Q: What does ML-r²SCAN give for Nd2BeCoC4 [Amm2] (remark: probably metallic, and in good metals electrons carry most of the heat)?
A: The theoretical minimum κ_L is 1.4 W/m·K.

Q: What does ML-r²SCAN give for Ti5Se [C2/m] (remark: probably metallic, and in good metals electrons carry most of the heat)?
A: The theoretical minimum κ_L is 1.0 W/m·K.